compound, space group, method, result
titanium tantalum nitride (Ti2TaN2), "P-3m1, No. 164", ML-GGA-PBEsol, modulus of elasticity 355 GPa
Co6OF11, "P1, No. 1", ML-r2SCAN+U, d ln μ/d ln V of the magnetic moment μ 0.10
Sc3NiGeS7, "P1, No. 1", ML-r2SCAN shifted to the HSE06 gap, direct absorption onset at α = 1 μm⁻¹ 1.91 eV
Li2ZnB6O11, "C2/c, No. 15", ML-r²SCAN, gap to the next-higher conduction band 0.62 eV